orthorhombic F5InMn in Immm, #71; ML-r²SCAN+U+rVV10 and HSE06; ε(0) 7.1
Ca2Bi2O5 in P21/m; ML-r2SCAN; ε(0) 11.7
CuMg2BS4 in I-4; ML-r2SCAN; ε(0) 7.6
LiInI2 in Pnma; ML-r²SCAN and r²SCAN+rVV10; ε(0) 23.4
triclinic AlAs2Li3Mo2O14 in P-1, #2; ML-r2SCAN; ε(0) 14.6
tetragonal ordered AgIn0.5Al0.5Se2 in I-4, #82; ML-r²SCAN and r²SCAN+rVV10; ε(0) 9.6
Sr2CuWO6 in I4/m; ML-r²SCAN and HSE06; ε(0) 23.0
tetragonal H2Se4W in I-42m, #121; ML-r²SCAN and r²SCAN+rVV10; ε(0) 7.2
Sr2H2O in Ibam; ML-HSEsol; ε(0) 10.0
orthorhombic Be2MgSSe2 in Cmc21, #36; ML-r²SCAN and r²SCAN+rVV10; ε(0) 7.4
tetragonal Ag2MgSiTe4 in I-4, #82; ML-r²SCAN and r²SCAN+rVV10; ε(0) 9.7
monoclinic Ge2O7Pr2 in Pc, #7; ML-r2SCAN; ε(0) 14.7
Li3PO4 in Pmn21; ML-r2SCAN; ε(0) 5.27
orthorhombic Cu2O11Ta4 in Ama2, #40; ML-r2SCAN; ε(0) 73
monoclinic BaRb2S11SnSr3 in P21, #4; ML-r²SCAN and r²SCAN+rVV10; ε(0) 9.6
triclinic InO16Zr7 in P1, #1; ML-r²SCAN, with HSE06's ε∞; ε(0) 24.1
orthorhombic As2Ga5PSe3 in Pmm2, #25; ML-r2SCAN; ε(0) 11.8
tetragonal Al2CdP4Si in I-42m, #121; ML-r²SCAN and r²SCAN+rVV10; ε(0) 10.5
BaPd2O3 in Cmmm; ML-r²SCAN+U+rVV10, with HSE06's ε∞; ε(0) 13.7
rhombohedral AlGaO12Sc3Y3 in R3, #146; ML-r2SCAN; ε(0) 20.1
trigonal NdO6SbTi in P312, #149; ML-HSE06; ε(0) 19.8
tetragonal F6Mg2Zn in P42/mnm, #136; ML-r²SCAN+U and HSE06; ε(0) 5.66
orthorhombic Pr2S5U in Pnma, #62; ML-r²SCAN+U and PBEsol+U; ε(0) 19.7
rhombohedral Br6CCs7N in R3, #146; ML-r2SCAN; ε(0) 6.54
Ag2Si2O5 in P-3m1; ML-r2SCAN; ε(0) 9.0
orthorhombic Mg2S3Zn in Pnma, #62; ML-r2SCAN; ε(0) 7.5
tetragonal MgPo2 in P4/mbm, #127; ML-HSEsol; ε(0) 22.9
NaZn4AuSc2O8 in R-3m; ML-r²SCANh; ε(0) 11.2
monoclinic BeFr2GeO4 in P21/c, #14; ML-r2SCAN; ε(0) 9.7
MgAlNi3BiTeO10 in I-4m2; ML-r²SCAN+U and HSE06; ε(0) 15.8
CeDyO3 in C2/c; ML-r²SCAN+rVV10; ε(0) 20.1
orthorhombic Cu2O7Si2Sr in Pnma, #62; ML-r²SCAN and HSE06; ε(0) 7.6